Surrogate-model predictions

With estimated HSE06, we obtain for the 1NN complex of the Fe-on-Hf substitution with substitutional Al on the Hf site in monoclinic HfO2 (space group P21/c) a binding energy (positive if they attract) (Fermi level at the conduction band's bottom) of -0.18 eV. Calculations on a nearest-neighbor pair of an extra, interstitial Mn atom and Mg substituting for Zr in monoclinic ZrO2 (space group P21/c) with estimated HSE06 yield a binding energy for all-neutral constituents of 5.18 eV. Calculations on Bi on Si's site next to interstitial vanadium (V, which isn't a vacancy) in 4H-SiC (space group P63mc) with surrogate HSE06 hybrid DFT yield an E_bind (positive means attraction) for Bi_Si^+ + vanadium_i^0 ⇌ (Bi_Si–vanadium_i)^+ of 0.81 eV. Calculations on the La_Si substitutional defect adjacent to the V_Si defect in β-Si3N4 (space group P63/m) with surrogate HSE06 (remark: shallow levels aren't counted) yield a thermodynamic -2/-3 level above the valence band of 2.68 eV. Calculations on a complex of an extra, interstitial Cu atom and a Li atom at an interstitial site in cubic diamond (C) with ML-predicted HSE06 yield a fixed-charge binding energy (q = +2) of -0.47 eV. Calculations on substitutional Cd on the Ga sublattice next to a Na_i interstitial in wurtzite GaN (space group P63mc) with ML-predicted HSE06 (remark: shallow levels aren't counted) yield a +1/0 thermodynamic level (from VBM) of 0.04 eV. Calculations on the first-neighbour pair formed by substitutional Nb on the Be site and the N_i defect in wurtzite BeO with surrogate HSE06 (remark: shallow levels aren't counted) yield a transition level above valence band (+4/+2) of 0.4 eV. With ML-estimated r2SCAN, we obtain for the -2 state of Se atom at an interstitial site in SiGe (space group F-43m) (ordered zinc-blende) a migration energy of 1.24 eV. Calculations on a single Hf atom replacing Zn paired with one Li atom in an interstitial position at nearest-neighbour distance in zinc-blende ZnSe with ML-HSE06 (remark: shallow levels aren't counted) yield a +3/+2 level below the conduction band minimum of 0.86 eV. With ML-HSE06, we obtain for the Al_Y-Te_O pair in bixbyite Y2O3 (remark: shallow levels aren't counted) an energy of the +5/+4 transition above the valence band top of 0.12 eV. Calculations on the C_Si-Co_i pair in silicon with estimated HSE06 yield a binding energy (Fermi level at the valence band's top) of -0.11 eV. With surrogate HSE06, we obtain for S on O's site next to Se on O's site in theta-Al2O3 (space group C2/m) (remark: shallow levels aren't counted) a (+4/+3) level measured from the valence band maximum of 0.15 eV.